ML estimates for materials that may not exist (not calculations)

When TaAl3 on Ge(110) is calculated with ML-r2SCAN, the interface energy is 1.22 J/m².

When a-Si22.2Mg7.2W4.8O65.9 is calculated with ML-r2SCAN (remark: a learned potential made the glass), the static dielectric constant is 5.61.

When CeCuS2 (#14) is calculated with ML-r2SCAN, the mean lattice thermal conductivity with one isotope of each element at 300 K by the Boltzmann equation in r2SCAN is 1.35 W/(m K).

We ran ML-r2SCAN on Co3Ta on amorphous HfO2 (remark: a learned potential made the glass) and found that its unrelaxed work of separation is 2.73 J/m².